Machine-learning estimates, not calculations

crystal & symmetry & case & method & migration barrier [eV] \\
\hline
TaC & Fm-3m & Au migration by the vacancy mechanism, rock-salt, on C's site, paired with a vacancy of C & estimated r2SCAN & 3.9 \\
θ-Al₂O₃ & - & As interstitial migration, q = +3 & ML-predicted r2SCAN & 1.12 \\
fluorite-type CoSi₂ & - & Ba–vacancy pair moving on the Si sublattice & estimated r2SCAN & 2.6 \\
ordered zinc-blende In₀.₅Ga₀.₅As & - & Ru interstitial migration, q = +2 & ML-predicted r2SCAN & 0.86 \\
4H-SiC & - & Mo–vacancy pair moving on the C sublattice, q = +1 & surrogate r2SCAN & 4.95 \\
rutile GeO₂ & - & vanadium interstitial migration, q = +1 & ML-r2SCAN & 0.85 \\
SnO & P4/nmm & As migration by the interstitial mechanism, tetragonal, charge +1 & estimated r2SCAN & 0.85 \\
Cu2O & Pn-3m & Pd migration by the interstitial mechanism, cuprite, charge 0 & ML-predicted HSE06 & 0.56 \\
rutile SnO₂ & - & Fe interstitial migration, q = +1 & ML-HSE06 & 0.22 \\
monoclinic HfO₂ & - & S interstitial migration, q = 0 & ML-predicted r2SCAN & 1.7 \\
WS2 & P63/mmc & As migration by the interstitial mechanism, bulk 2H, charge +1 & ML-predicted r2SCAN & 0.93 \\
diamond-cubic C & - & As interstitial migration, q = -1 & ML-estimated r2SCAN & 5.13 \\
bixbyite In₂O₃ & - & Se–vacancy pair moving on the O sublattice, q = +2 & ML-estimated r2SCAN & 2.27 \\
diamond-cubic Si & - & Ta interstitial migration, q = +3 & ML-predicted HSE06 & 1.94 \\
zinc-blende ZnS & - & F interstitial migration, q = +1 & estimated HSE06 & 1.87 \\
YOF & R-3m & Hf migration by the interstitial mechanism, rhombohedral, charge +4 & ML-estimated HSE06 & 2.13 \\